Estimated by a model fitted to DFT

Formula & Space group & Case & Functional & Result \\
\hline
anatase (TiO$_2$) & - & Cu dopant on a Ti site adjacent to a Nb dopant on a Ti site (CuTi–NbTi) & ML-predicted hybrid DFT (HSE06) & association energy (positive means attraction) for neutral defects 2.9 eV \\
o-HfO$_2$ & Pca2$_1$ & As dopant on an O site adjacent to a Nb dopant on a Hf site (AsO–NbHf) & ML-predicted hybrid DFT (HSE06) & association energy (positive means attraction) for E$_F$ at the CBM 0.19 eV \\
HfZrO4 & Pc & Ta on Zr's site next to interstitial Mn, an ordered alloy & ML-predicted hybrid DFT (HSE06) & association energy (positive means attraction) for Ta$_{\mathrm{Zr}}$[1+] + Mn$_{\mathrm{i}}$[2+] → (Ta$_{\mathrm{Zr}}$–Mn$_{\mathrm{i}}$)[3+] -0.1 eV \\
cubic CaF$_2$ & - & Al dopant on a Ca site adjacent to a Na dopant on a Ca site (AlCa–NaCa) & surrogate hybrid DFT (HSE06) & association energy (positive means attraction) for Al$_{\mathrm{Ca}}$[1−] + Na$_{\mathrm{Ca}}$[1−] → (Al$_{\mathrm{Ca}}$–Na$_{\mathrm{Ca}}$)[2−] -0.23 eV \\